crystal; functional; free energy of segregation to grain boundaries [eV]
Ti solute in Au at 450 K; ML-r²SCAN; -0.14
Ca solute in Cu at 700 K; ML-r²SCAN; -1.35
Rh solute in Pd at 400 K; ML-r²SCAN; -0.11
Ti solute in Au at 550 K; ML-r²SCAN; -0.14
In in Al at 750 K; ML-r²SCAN; -0.50
Te in Mo at 750 K; ML-r²SCAN; -1.33
Ca solute in Cu at 500 K; ML-r²SCAN; -1.39
Pd solute in Ti at 700 K; ML-r²SCAN; -0.32
Tl solute in Mo at 450 K; ML-r²SCAN; -1.39
Bi solute in hcp Co at 550 K; ML-r²SCAN; -0.96
Os solute in Pt at 850 K; ML-r²SCAN; 0.02
P solute in Co at 850 K; ML-r²SCAN; -0.83